Values estimated by a neural network:

At the ML-r2SCAN+rVV10 level, SrAgAs (P63/mmc) (remark: without LO-TO splitting) shows a highest optical phonon frequency at Γ of 178 1/cm.
According to ML-r²SCAN, the dilute limit of Se doping in fcc platinum has a solution energy referenced to the solute's elemental chemical potential of 1.38 eV.
According to ML-r²SCAN, a Mo₃Al/a-HfSiO₄ stack (remark: a learned potential made the glass) has an ideal work of separation with unrelaxed surfaces of 1.37 J/m².
According to ML-r²SCAN, a largely disordered LaAl/a-Al₂O₃ stack, interfacial oxygen 2 nm⁻² (remark: a learned potential made the glass; this method failed a lab check) has a metal gate effective work function of 3.18 eV.
According to ML-r²SCAN, an AuAl/a-Al₂O₃ stack (remark: a learned potential made the glass; this method failed a lab check) has a metal gate effective work function of 4.03 eV.
According to ML-r2SCAN+rVV10 with HSE06 band edges, tetragonal Pb₂ZrTiO₆(100) [perovskite (110)]/rhombohedral YOF(0001) has a VBO (Pb₂ZrTiO₆ relative to YOF) of 1.05 eV.
According to ML-r2SCAN+rVV10, Im-3m Ta(110) on P3121 AlAsO4(10-12), fit 2 (remark: this method failed a lab check) has a separation work of 3.83 J/m².
At the ML-r2SCAN+U level, the (010) surface of BaBeF4 (Cmc21) shows an ionization potential of 8.97 eV.
At the ML-r²SCAN level, P and Ta on each other's sites in TaO(PO4) (P212121) (charge: 0) shows a defect formation energy E_form of a closely spaced antisite pair of 3.05 eV.
According to ML-r2SCAN+rVV10, La(NO3)3 (P21/c) has a hole effective mass of 15.2 mₑ.
At the ML-RPBE level, the (110) surface of TiRe2Al (Fm-3m) shows an E_ads(C) from RPBE of 0.77 eV.
At the ML-r2SCAN with HSE06 band edges level, PdSn₃/O-terminated diamond(100) (remark: this method failed a lab check) shows an electron barrier height of 3.42 eV.